| crystal | space group | theory | bulk/shear modulus ratio |
|---|---|---|---|
| NiHoGe | Pnma | ML-r2SCAN meta-GGA | 1.78 |
| YB13H34C18N3 | P-1 | ML-r2SCAN+rVV10 | 1.85 |
| AgBSiTe4 | I-4 | ML-r2SCAN+rVV10 | 1.86 |
| V2TiZrGe6 | I-4m2 | ML-r2SCAN meta-GGA | 1.35 |
| SnMnSc | Pnma | ML-r2SCAN meta-GGA | 1.91 |
| Mo2MgO4 | Pmmn | ML-r2SCAN+U | 2.71 |
| HfAg2CaF8 | Pmmm | ML-r2SCAN meta-GGA | 3.02 |
| Mn3ZrTi2 | P4/mmm | ML-r2SCAN meta-GGA | 1.71 |
| AlMg8La4Li3 | P-3m1 | ML-r2SCAN meta-GGA | 1.70 |
| SnYF7 | P21/c | ML-r2SCAN meta-GGA | 1.48 |
| Mn4PdPtSi2 | P-6m2 | ML-r2SCAN meta-GGA | 2.36 |
| GeMo6S8 | P42/nmc | ML-r2SCAN meta-GGA | 2.40 |
| TlK3S2 | R-3c | ML-r2SCAN meta-GGA | 1.89 |
| Cu3Be | Cmcm | ML-r2SCAN meta-GGA | 2.51 |
| InAlZr2 | P4/mmm | ML-r2SCAN meta-GGA | 1.89 |
| Y15Mn7Ge11Pd6 | C2/m | ML-r2SCAN meta-GGA | 1.67 |
| Y3Sn3Cl2 | C2/m | ML-r2SCAN+rVV10 | 1.93 |
| ZnYbGeO | P4/nmm | ML-r2SCAN meta-GGA | 1.98 |
| NiCoGe | P63/mmc | ML-r2SCAN meta-GGA | 2.97 |
| La4MgSi3O13 | P63 | ML-r2SCAN meta-GGA | 2.32 |
| Au2PtGa9Mg3 | P1 | ML-r2SCAN meta-GGA | 3.21 |
| Ni4Mg3P4 | Immm | ML-r2SCAN meta-GGA | 2.04 |
| Li3DyB2O6 | P21/c | ML-r2SCAN meta-GGA | 2.05 |
| UO2F2 | Pnma | ML-r2SCAN meta-GGA | 1.65 |
| TaLi3Te4 | P-43m | ML-r2SCAN+rVV10 | 2.89 |
| Ca2AuSn6 | Amm2 | ML-r2SCAN meta-GGA | 1.94 |
| CaKPO4 | P21 | ML-r2SCAN meta-GGA | 1.95 |
| NiThTe3P2S3 | P1 | ML-r2SCAN+rVV10 | 1.79 |
| Ca2GeAlH2 | P4mm | ML-r2SCAN meta-GGA | 1.33 |
| InMn4N | Cmcm | ML-r2SCAN meta-GGA | 1.51 |
| Ni3AuGa2 | P4/mmm | ML-r2SCAN meta-GGA | 4.11 |
| PtPdZn2Al2La2 | Cmcm | ML-r2SCAN meta-GGA | 2.86 |